Surrogate-model predictions

ML-predicted HSE06 run on β-Si3N4, 1NN complex of Si at a site normally held by N with Sr at a site normally held by Si (remark: shallow levels aren't counted) finished: (+3/+2) level measured from the valence band maximum = 1.28 eV
ML-HSE06 run on β-Ga2O3, C on the Ga sublattice paired with the Ga vacancy at nearest-neighbour distance finished: defect-pair binding energy for C_Ga(+1) + v_Ga(0) → C_Ga–v_Ga(+1) = 1.19 eV
surrogate HSE06 run on α-quartz SiO2, nearest-neighbor pair of a Cu_i interstitial and As in place of one Si atom finished: Fermi-level-dependent binding energy at the conduction band's bottom = 0.26 eV
ML-estimated HSE06 run on AlAs (F-43m), migration of interstitial tantalum, zinc-blende, charge -1 finished: migration barrier = 1.75 eV
ML-HSE06 run on 4H-SiC (P63mc), Ga on Si's site next to Zn on Si's site finished: binding energy for Ga_Si(-1) + Zn_Si(0) → Ga_Si–Zn_Si(-1) = 0.1 eV
ML-HSE06 run on monoclinic HfO2, Fe_Hf-N_i pair finished: neutral binding energy = 2.48 eV
ML-HSE06 run on HfSiO4 (I41/amd), Zn on Hf's site next to interstitial Fe finished: binding energy (positive if they attract) (Zn_Hf(-2) + Fe_i(+3) → Zn_Hf–Fe_i(+1)) = 3.78 eV
ML-estimated HSE06 run on tetragonal SrTiO3, N_O-S_O complex (remark: shallow levels aren't counted) finished: +5/+4 ionization level above the VBM = 1.42 eV
ML-estimated HSE06 run on θ-Al2O3, substitutional Y on the Al site with Hf on the Al sublattice as its nearest neighbour (remark: shallow levels aren't counted) finished: E(+1/0) − E_VBM = 5.42 eV
estimated HSE06 run on wurtzite AlN, Sb at a site normally held by Al next to Ti occupying one Al site (remark: shallow levels aren't counted) finished: thermodynamic charge transition level (+1/0) from the valence band = 3.57 eV
surrogate HSE06 run on TiO2, vacancy-assisted F on O sites (with V_O) in charge state +1, rutile finished: migration energy = 1.85 eV
ML-predicted HSE06 run on wurtzite ZnO (P63mc), single Li interstitial adjacent to a single Si atom replacing Zn finished: binding energy for all-neutral constituents = -1.03 eV
surrogate HSE06 run on wurtzite GaN, magnesium in place of one gallium atom paired with tellurium in place of one nitrogen atom finished: energy gain upon Mg_Ga(0) + Te_N(+2) → Mg_Ga–Te_N(+2) = 1.68 eV
ML-estimated r2SCAN run on BAs (F-43m), interstitial Hf atoms [+2], zinc-blende finished: migration barrier = 2.42 eV
estimated HSE06 run on monoclinic ZrO2, nearest-neighbour configuration of substitutional W on the Zr site and an interstitial H atom finished: fixed-charge binding energy for W_Zr(+1) + H_i(-1) → W_Zr–H_i(0) = 1.1 eV
estimated HSE06 run on α-SnO, Na on Sn's site next to P on Sn's site finished: complex binding energy, Na_Sn(-1) + P_Sn(+1) → Na_Sn–P_Sn(0) = 0.58 eV